## Be1 Ca3 Te4 [Amm2, no. 38]
ML-HSEsol results
electronic dielectric constant: 6.15

## B1 Fe1 O5 Zn2 [Imma, no. 74], (110) slab
ML-r2SCAN results
surface energy γ: 0.91 J/m2

## Mg3 O6 W1 [R3, no. 146], neutral Mg vacancy defect, Mg-rich growth conditions
ML-r2SCAN results
energy of formation: 8.89 eV

## B12 Li5 Si2 [C2, no. 5]
ML-r2SCAN results
resistivity ρ at 300 K: 17.2 μΩ·cm